Machine-learning estimates (not calculations).

With ML-r2SCAN+rVV10 shifted to the HSE06 gap, we obtain for CsLiTeCl6 (P312, No. 149) a Abbe number of 14. With ML-r2SCAN+U shifted to the HSE06 gap, we obtain for MnVSbO6 (Pbcn, No. 60) a Abbe number of 8. Calculations on Li5NbSiPbS8 (P-1, No. 2) with ML-r2SCAN shifted to the HSE06 gap yield a Abbe number of 7. Calculations on AgTiAsO5 (C2/c, No. 15) with ML-r2SCAN shifted to the HSE06 gap yield a Abbe number of 18. Calculations on C4H6CoO6 (P21/c, No. 14) with ML-r2SCAN+rVV10 shifted to the HSE06 gap yield a Abbe number of 53. Calculations on C20H22PbN8O6 (P-1, No. 2) with ML-r2SCAN+rVV10 shifted to the HSE06 gap yield a Abbe number of 17. Calculations on Li2NiCl4 (Cmmm) with ML-r2SCAN+U shifted to the HSE06 gap yield a Abbe number of 37. Calculations on C7H8O2W (P-1, No. 2) with ML-r2SCAN+rVV10 shifted to the HSE06 gap yield a Abbe number of 12. Calculations on Li6GeI8 (Fm-3m, No. 225) with ML-r2SCAN+rVV10 shifted to the HSE06 gap yield a Abbe number of 13. Calculations on BaNiAs2O7 (P21/c, No. 14) with ML-r2SCAN+U shifted to the HSE06 gap yield a Abbe number of 46. With ML-r2SCAN+U shifted to the HSE06 gap, we obtain for Li2CeCdF8 (I-4, No. 82) a Abbe number of 30. With ML-r2SCAN shifted to the HSE06 gap with spin–orbit coupling, we obtain for AlF3 (P6/mmm) a Abbe number of 124.